These calculated values have been blurred a little, so none is exact.

The short answer is that the approximate r²SCAN+rVV10 with HSE06 band edges conduction band offset ΔEc (positive if lower in PbI2) for Bi2Te3 on PbI2 is about -1.13 eV.
Based on approximate HSE06, the band offset shift (In0.5Al0.5As − In0.5Ga0.5As) for interfacial As-site P in the In0.5Al0.5As/In0.5Ga0.5As(001) heterostructure (1.44 × 10¹⁴ atoms per square centimeter) is estimated at about -0.01 eV.
In the case of a film of cubic Y2O3(110) on antiperovskite Sr3BiN(110), the conduction band offset ΔEc (positive if lower in Sr3BiN) from approximate r²SCAN+rVV10 with HSE06 band edges is 0.9 eV.
Density functional theory with approximate r²SCAN with HSE06 band edges puts the electron Schottky barrier for LaSn3 on a Si(110) substrate (remark: this method failed its lab check) at 0.9 eV.
